crystal  symmetry  system  method  remark  result
Ca3Tl3NbSi2O14  P321  -  ML-r2SCAN meta-GGA  -  maximum e<sub>31</sub>,f of a clamped film 1.57 C m⁻²
Ru-Co-Cu compound RuCo<sub>2</sub>Cu  Pmmm  -  ML-r2SCAN meta-GGA  -  estimated band-gap energy (incl. SOC) 0.00 eV
yttrium scandium sulfide (YScS<sub>3</sub>)  R3c  T = 300 K  ML-r2SCAN meta-GGA  -  percentage contribution of four-phonon processes to the scattering of heat-carrying phonons 5.79
P<sub>2</sub>S<sub>6</sub>Sr<sub>2</sub>  R-3  -  ML-r2SCAN+rVV10 shifted to the HSE06 gap  -  refractive index in the long-wavelength limit 2.20
MnGe12SeO25  R3m  -  ML-r2SCAN+U shifted to the HSE06 gap  -  long-wavelength birefringence 0.033
Ca<sub>3</sub>O<sub>33</sub>Sm<sub>4</sub>Sr<sub>9</sub>Ta<sub>6</sub>  P-42m  -  ML-r2SCAN meta-GGA  -  mean polar LO phonon energy 60.8 meV
Ir(110)/KH(100) contact  -  -  ML-r2SCAN+rVV10 with HSE06 band edges  this method failed a lab check  p-type SBH 3.76 eV
zirconium gold nitride (Zr<sub>4</sub>Au<sub>2</sub>N)  Fd-3m  -  ML-r2SCAN meta-GGA  -  second-order elastic constant C<sub>11</sub> 263 GPa
Ti-Pd-Zn compound TiPd<sub>5</sub>Zn<sub>4</sub>  P4/mmm  -  ML-r2SCAN meta-GGA  -  imaginary part of the dielectric constant due to interband transitions at 5 eV 7.14
mercury zinc sulfide (HgZnS<sub>2</sub>)  Pmc2<sub>1</sub>  (110)-oriented surface, from the bulk band edges  ML-r2SCAN meta-GGA  -  E<sub>vac</sub> − E<sub>CBM</sub> 4.90 eV
manganese aluminum rhodium oxide (Mn<sub>2</sub>AlRhO<sub>5</sub>)  P2<sub>1</sub>/m  -  ML-r2SCAN meta-GGA  -  calculated density 5.41 g/cc
BaMgS2  Cm  -  ML-r2SCAN meta-GGA  -  maximum e<sub>33</sub> over all directions 0.44 C m⁻²